Values estimated by a neural network for materials that may not exist (not simulated directly):

ML-r2SCAN run on Mo₂InNaO₈ [I-4], (121) face finished: ionization potential = 7.88 eV
ML-r2SCAN+rVV10 with HSE06 band edges run on cubic CsPbBr₃ (100) on top of BP (110) finished: valence offset (film less substrate) = 0.43 eV
ML-r2SCAN with HSE06's shift run on a-Te-Se-In (38 at.% Se and 12 at.% In, balance Te) (remark: a learned potential made the glass; this method failed a lab check) finished: estimated Tauc gap = 0.70 eV
ML-r2SCAN+rVV10 run on CrN₂Se₂ [C2/m], (40-3) face finished: surface energy = 0.25 J/m2
ML-r2SCAN+rVV10 run on TaRb₃Te₄ [P2₁] finished: hole mass = 1.49 m_e
ML-r2SCAN run on Ca in Rh at 700 K finished: free energy of segregation to grain boundaries = -1.20 eV
ML-r2SCAN+rVV10 run on MoSi₂ (110)/1L-GeS junction finished: unrelaxed work of separation = 1.44 J/m²
ML-r2SCAN run on amorphous Mg44Ag36Si20 oxide (remark: a learned potential made the glass) finished: static dielectric constant = 10.8
ML-r2SCAN run on ScBaTe₂F [P4/mmm] (remark: without LO-TO splitting) finished: highest zone-center phonon = 334 cm-1
ML-r2SCAN run on crystalline AgMo/amorphous HfO₂ (remark: a learned potential made the glass) finished: unrelaxed work of separation = 1.44 J/m²
ML-r2SCAN with HSE06 band edges run on InPO4 [Cmcm], V on In's site, in the growth that favours it most (remark: further charges may be stable) finished: formation energy with Fermi level in mid gap = 0.19 eV
ML-r2SCAN+rVV10 run on CuPd(110) on CoSi(110) (FeSi structure) (remark: this method failed a lab check) finished: work of separation = 3.44 J/m²
ML-r2SCAN+rVV10 run on amorphous Al41Si37Hf22 oxide (remark: a learned potential made the glass) finished: Young's modulus = 107 GPa
ML-r2SCAN run on Sr3GaN3 [I212121] finished: formation energy = -0.72 eV/atom
ML-r2SCAN+U run on CuZnVO4 [C2221], at 300 K finished: isotopically pure lattice thermal conductivity = 2.12 W/(m K)
ML-r2SCAN run on amorphous SiO₂/HfO₂ with a mixed-oxide dipole layer (50% Gd, 50% La) (remark: a learned potential made the glass; this method failed a lab check; the HfO2 is largely crystalline) finished: threshold shift = -0.561 V